Calculated results with some random noise added

At the approximate HSE06 level, Cuᵢ diffusion in Al₂O₃ in C2/m (θ-phase, charge state +1) shows a barrier to migration in the [0 1 0] direction of 0.39 eV.
At the approximate HSE06 level, a pair made of boron-site magnesium and a boron vacancy (Mg_{B}–V_{B}) in h-BN in P6₃/mmc (remark: Mg_B–v_B(-1) has rearranged away from the named sites; Mg_B–v_B can rearrange into a lower defect; v_B can rearrange into a lower defect) shows a complex binding energy (positive = bound) for Fermi energy at mid-gap of 2.24 eV.
According to approximate HSE06, Nb on Hf's site next to a vacancy of O in monoclinic HfO2 in P21/c has an ε(2-/3-) − E_v of 5.82 eV.
At the approximate HSE06 level, a pair made of zirconium-site gallium and a fluorine interstitial (Ga_{Zr}–Fᵢ) in monoclinic O₂Zr (remark: Ga_Zr–F_i(+1) can rearrange into a lower defect; a lower state of Ga_Zr–F_i(+1) may be missing; F_i(+1) can rearrange into a lower defect; F_i can rearrange into a lower defect) shows a complex binding energy (positive = bound) for Ga_{Zr} (q = 0) + Fᵢ (q = +1) ⇌ (Ga_{Zr}–Fᵢ) (q = +1) of 2.26 eV.
According to approximate HSE06, a pair made of a germanium vacancy and a fluorine interstitial (V_{Ge}–Fᵢ) in zincblende Si₀.₅Ge₀.₅ (an ordered alloy) (remark: v_Ge–F_i can rearrange into a lower defect) has an ε(-/2-) − E_v of 1.07 eV.
According to approximate HSE06, Au on Si's site next to Te on Si's site in diamond cubic Si in Fd-3m has a complex binding energy (positive = bound) for Au_{Si} (q = -1) + Te_{Si} (q = 0) ⇌ (Au_{Si}–Te_{Si}) (q = -1) of 1.49 eV.
According to approximate HSE06, a pair made of a carbon-on-silicon antisite and silicon-site titanium (C_{Si}–Ti_{Si}) in 4H-CSi in P6₃mc has a complex binding energy (positive = bound) for C_{Si} (q = 0) + Ti_{Si} (q = -1) ⇌ (C_{Si}–Ti_{Si}) (q = -1) of 0.16 eV.
According to approximate HSE06, a pair made of silicon on a lattice site and a single vacancy (Si_{C}–V_{C}) in cubic diamond (C) has a complex binding energy (positive = bound) for Si_{C} (q = 0) + V_{C} (q = +1) ⇌ (Si_{C}–V_{C}) (q = +1) of 4.86 eV.